* SrMg4Cu2Pd6 (space group Immm): ML-r²SCAN ωp 4.76 eV
* ordered Ba3.2Sr0.2Ca0.6Pd (space group Pmm2): ML-r2SCAN, from the Fermi surface average plasma frequency 1.32 eV
* CrPtNi6 (space group Amm2): ML-r²SCAN ωp 3.72 eV
* Ca4LuC10 (space group Fmmm): ML-r²SCAN ωp 4.29 eV
* Y4SnCSb (space group Cmcm): ML-r²SCAN ωp 2.31 eV
* NaPd5 (space group P6/mmm): ML-r²SCAN ωp 5.07 eV
* Y2FeAl8 (space group P4/mmm): ML-r²SCAN ωp 3.44 eV
* BaHgAs2 (space group I4/mmm): ML-r2SCAN+rVV10 ωp 4.08 eV
* Y18Zn8CoIr15 (space group Immm): ML-r²SCAN ωp 2.46 eV
* ZrNb3 (space group Immm): ML-r²SCAN ωp 6.16 eV
* La2MgAl3Ge4 (space group R-3): ML-r²SCAN ωp 3.76 eV
* HfNi2B4 (space group Immm): ML-r²SCAN ωp 3.69 eV
* Ti5Ni4Cu (space group P4/mmm): ML-r²SCAN ωp 4.15 eV
* NiWC2 (space group R-3m): ML-r²SCAN ωp 4.77 eV
* TiRhIr2 (space group P4/mmm): ML-r²SCAN ωp 6.11 eV
* ZrNiGa (space group P-62c): ML-r²SCAN ωp 1.88 eV